| compound | space group | theory | result |
|---|---|---|---|
| GeC | P-3 | ML-r²SCAN, quasi-harmonic to first order | r²SCAN orientation-averaged coefficient of linear thermal expansion at 300 K 3.9 ppm/°C |
| Li6MgO4 | P42/nmc | ML-r²SCAN, quasi-harmonic to first order | r²SCAN orientation-averaged coefficient of linear thermal expansion at 300 K 17.2 ppm/°C |
| ScTa2VFe2O12 | P63/mmc | ML-r²SCAN, quasi-harmonic to first order | r²SCAN orientation-averaged coefficient of linear thermal expansion at 300 K 5.0 ppm/°C |
| orthorhombic Mg$_{2}$Ge (dimagnesium germanide) | Pnnm | ML-DFT-r2SCAN | direction-averaged coefficient of linear thermal expansion (CLTE) at 300 K 17.1 ppm/°C |
| monoclinic LiLa$_{2}$B$_{4}$AsO$_{12}$ | Cc | ML-r²SCAN, quasi-harmonic to first order | r²SCAN orientation-averaged coefficient of linear thermal expansion at 300 K 5.5 ppm/°C |
| TiSi | Pnma | ML-r²SCAN, quasi-harmonic to first order | r²SCAN orientation-averaged coefficient of linear thermal expansion at 300 K 8.1 ppm/°C |
| cubic Ba$_{2}$GeZrO$_{6}$ | Fm-3m | ML-r²SCAN, quasi-harmonic to first order | r²SCAN orientation-averaged coefficient of linear thermal expansion at 300 K 8.4 ppm/°C |
| orthorhombic CuS (cupric sulfide) | Pmn2$_{1}$ | ML-r²SCAN, quasi-harmonic to first order | r²SCAN orientation-averaged coefficient of linear thermal expansion at 300 K 10.9 ppm/°C |
| orthorhombic GdAlO$_{3}$ (gadolinium orthoaluminate) | Pnma | ML-DFT-r2SCAN | direction-averaged coefficient of linear thermal expansion (CLTE) at 300 K 6.8 ppm/°C |
| orthorhombic AcInO$_{3}$ | Pnma | ML-DFT-r2SCAN | direction-averaged coefficient of linear thermal expansion (CLTE) at 300 K 8.0 ppm/°C |
| tetragonal Mg$_{10}$Bi$_{4}$Pt$_{3}$ | I4/mmm | ML-r²SCAN+rVV10, quasi-harmonic to first order | r²SCAN orientation-averaged coefficient of linear thermal expansion at 300 K 14.9 ppm/°C |
| ZrTi2O6 | Cm | ML-DFT-r2SCAN | direction-averaged coefficient of linear thermal expansion (CLTE) at 300 K 6.7 ppm/°C |
| Mo2PdGe2 | Immm | ML-r²SCAN, quasi-harmonic to first order | r²SCAN orientation-averaged coefficient of linear thermal expansion at 300 K 9.3 ppm/°C |
| rhombohedral GeS (germanium(II) sulfide) | R3m | ML-r²SCAN+rVV10 | direction-averaged coefficient of linear thermal expansion (CLTE) at 300 K 12.4 ppm/°C |
| monoclinic PtGa$_{3}$As$_{3}$ | C2/c | ML-r²SCAN, quasi-harmonic to first order | r²SCAN orientation-averaged coefficient of linear thermal expansion at 300 K 8.7 ppm/°C |
| cubic V$_{3}$Cr$_{3}$GeSi | Ia-3 | ML-r²SCAN, quasi-harmonic to first order | r²SCAN orientation-averaged coefficient of linear thermal expansion at 300 K 7.8 ppm/°C |
| rhombohedral GeSe (germanium monoselenide) | R3m | ML-r²SCAN+rVV10, quasi-harmonic to first order | r²SCAN orientation-averaged coefficient of linear thermal expansion at 300 K 12.4 ppm/°C |
| Sr3AlSb3 | P-1 | ML-r²SCAN+rVV10, quasi-harmonic to first order | r²SCAN orientation-averaged coefficient of linear thermal expansion at 300 K 13.7 ppm/°C |
| Hf6Zn6Pt7 | Imm2 | ML-r²SCAN, quasi-harmonic to first order | r²SCAN orientation-averaged coefficient of linear thermal expansion at 300 K 9.2 ppm/°C |
| orthorhombic Fe$_{2}$Pd | Cmcm | ML-r²SCAN, quasi-harmonic to first order | r²SCAN orientation-averaged coefficient of linear thermal expansion at 300 K 12.3 ppm/°C |
| rhombohedral CsYSe$_{2}$ | R-3m | ML-r²SCAN+rVV10, quasi-harmonic to first order | r²SCAN orientation-averaged coefficient of linear thermal expansion at 300 K 14.5 ppm/°C |
| LiNiGe2 | Cmcm | ML-r²SCAN, quasi-harmonic to first order | r²SCAN orientation-averaged coefficient of linear thermal expansion at 300 K 19.4 ppm/°C |
| Ca5Sc4InGa3H4N2 | P4/nmm | ML-DFT-r2SCAN | direction-averaged coefficient of linear thermal expansion (CLTE) at 300 K 13.2 ppm/°C |
| cubic Mg$_{5}$Pd$_{10}$Zn$_{16}$ | F-43m | ML-r²SCAN, quasi-harmonic to first order | r²SCAN orientation-averaged coefficient of linear thermal expansion at 300 K 15.5 ppm/°C |
| OsZn2 | P6222 | ML-r²SCAN, quasi-harmonic to first order | r²SCAN orientation-averaged coefficient of linear thermal expansion at 300 K 10.9 ppm/°C |
| tetragonal Ca$_{3}$YZn$_{4}$ | P4/mmm | ML-r²SCAN, quasi-harmonic to first order | r²SCAN orientation-averaged coefficient of linear thermal expansion at 300 K 17.8 ppm/°C |
| cubic Co$_{2}$FeGa | Fm-3m | ML-DFT-r2SCAN | direction-averaged coefficient of linear thermal expansion (CLTE) at 300 K 10.4 ppm/°C |
| trigonal Sn$_{2}$GeC$_{3}$ | P-3m1 | ML-DFT-r2SCAN | direction-averaged coefficient of linear thermal expansion (CLTE) at 300 K 7.2 ppm/°C |
| cubic Zn$_{3}$BeSe$_{4}$ | P-43m | ML-DFT-r2SCAN | direction-averaged coefficient of linear thermal expansion (CLTE) at 300 K 8.3 ppm/°C |
| orthorhombic LaGaO$_{3}$ (lanthanum gallium oxide) | Pnma | ML-DFT-r2SCAN | direction-averaged coefficient of linear thermal expansion (CLTE) at 300 K 8.8 ppm/°C |
| orthorhombic Mo$_{3}$AlO$_{4}$ | Pmmm | ML-DFT-r2SCAN | direction-averaged coefficient of linear thermal expansion (CLTE) at 300 K 5.1 ppm/°C |
| monoclinic La$_{2}$WO$_{6}$ | P2$_{1}$ | ML-r²SCAN, quasi-harmonic to first order | r²SCAN orientation-averaged coefficient of linear thermal expansion at 300 K 8.4 ppm/°C |